Machine-learning estimates, not calculations

[estimated HSE] HZO in Pc, La–Ga complex (La_Zr–Ga_Hf), compositionally ordered alloy (remark: shallow levels aren't counted): (-2/-4) CTL above the VBM = 5.45 eV
[ML-HSE] gallium(III) arsenide, Si–Lu complex (Si_Ga–Lu_Ga): binding energy (Fermi level in the middle of the gap, energy cost of separating the pair) = 0.06 eV
[surrogate HSE] indium(III) phosphide, Fe–O complex (Feᵢ–O_P) (remark: shallow levels aren't counted): (+1/0) CTL above the VBM = 1.01 eV
[ML-estimated HSE] cubic yttria in Ia3̄, O–Ga complex (Oᵢ–Ga_O) (remark: shallow levels aren't counted): (-2/-3) CTL above the VBM = 4.38 eV
[ML-estimated r²SCAN] monoclinic zirconium dioxide, interstitial Ru (Ruᵢ) diffusion, charge state +2: migration barrier = 3.47 eV
[surrogate HSE] hexagonal boron nitride, Cl–vacancy pair moving on the N sublattice, charge state +3: migration barrier = 5.46 eV
[ML-estimated r²SCAN] zinc blende ZnS, interstitial Pt (Ptᵢ) diffusion, charge state +2: migration barrier = 0.93 eV
[estimated HSE] IGZO in P2/m, Ti–Li complex (Ti_Ga–Li_Zn), compositionally ordered alloy (remark: shallow levels aren't counted): (+1/0) CTL above the VBM = 0.2 eV
[ML-HSE] wurtzite AlN in P63mc, Zn on Al's site next to Zn on Al's site (remark: shallow levels aren't counted): (-1/-2) CTL above the VBM = 1.76 eV
[ML-HSE] gallium(III) nitride, Mg–Hf complex (Mg_Ga–Hf_Ga): binding energy (Hf_Ga[+1] + Mg_Ga[-1] -> (Hf_Ga–Mg_Ga)[0], energy cost of separating the pair) = 0.54 eV
[ML-predicted HSE] monoclinic hafnia, Sn–I complex (Sn_Hf–I_O): binding energy (I_O[+7] + Sn_Hf[0] -> (I_O–Sn_Hf)[+7], energy cost of separating the pair) = 0.14 eV
[ML-estimated HSE] alpha-Al2O3 in R-3c, Hf on Al's site next to interstitial N (remark: shallow levels aren't counted): (+3/+2) CTL above the VBM = 0.89 eV
[surrogate r²SCAN] CoSi2 in Fm-3m, W migration by the vacancy mechanism, fluorite-type, on Si's site, paired with a vacancy of Si: migration barrier = 2.25 eV
[ML-predicted HSE] hafnon (hafnium orthosilicate), Sc–P complex (Sc_Hf–P_Si): binding energy (P_Si[-1] + Sc_Hf[-1] -> (P_Si–Sc_Hf)[-2], energy cost of separating the pair) = -0.05 eV
[estimated HSE] bixbyite indium(III) oxide in Ia3̄, Si–P complex (Si_O–P_In): binding energy (Fermi level at the conduction band minimum, energy cost of separating the pair) = 2.61 eV
[ML-predicted HSE] anatase (titania), Fe–N complex (Feᵢ–N_O): binding energy (N_O[-1] + Feᵢ[+1] -> (N_O–Feᵢ)[0], energy cost of separating the pair) = 0.2 eV